Calculated results with some random noise added

baddeleyite-type HfO2, O vacancy next to C at a site normally held by O by approximate HSE06 -> energy of the -1/-2 transition above the valence band top 4.6 eV